Output of a DFT surrogate for possibly hypothetical materials:

(100)-oriented C1 F8 Y2 Zn3 surface (#205), from the bulk band edges
functional: ML-HSE06 hybrid DFT
ionization potential: 6.39 eV

Ba1 Pa1 Rb1 Se4 (#115)
functional: ML-r2SCAN meta-GGA
electronic permittivity by r2SCAN: 6.05

Te dissolved in Ta at 900 K
functional: ML-r2SCAN meta-GGA
free energy of segregation to grain boundaries: -0.92 eV

TiPt3 on F-terminated diamond(001)
functional: ML-r2SCAN with HSE06 band edges
remark: this method failed a lab check
electron barrier: 1.24 eV